Learned estimates of DFT results for possibly hypothetical materials:

We ran ML-r2SCAN meta-GGA on amorphous Y-Si-Al-O-N (cation ratio Y:Si:Al = 37:35:28, N/(N+O) = 0.2) (remark: a learned potential made the glass) and found that its predicted band gap Eg including band-tail states is 3.61 eV.

We ran ML-r2SCAN+rVV10 with HSE06 band edges on P-31m Ta2N(10-10) on F-43m BeSe(110) (remark: this method failed a lab check) and found that its Ec − EF at the interface is 1.47 eV.

We ran ML-r2SCAN+rVV10 on amorphous tin lutetium oxide (Lu/(Sn+Lu) = 0.04) (remark: a learned potential made the glass) and found that its per-atom formation energy is -1.80 eV atom⁻¹.

We ran ML-r2SCAN meta-GGA on Hf₃FeIr₂ZnIn₂ [#38] and found that its Drude plasma energy ħΩ_p is 2.23 eV.